Learned estimates of DFT results for real and hypothetical materials (not simulated directly).

ML-DFT (r2SCAN) gives the (100) facet of orthorhombic MgB<sub>4</sub>O<sub>7</sub> [Ama2, #40] an ionization energy of 8.17 eV.

ML-DFT (r2SCAN) predicts that the (110) facet of cubic Cs<sub>2</sub>KCrF<sub>6</sub> [Fm-3m, #225] has an ionization energy of 4.90 eV.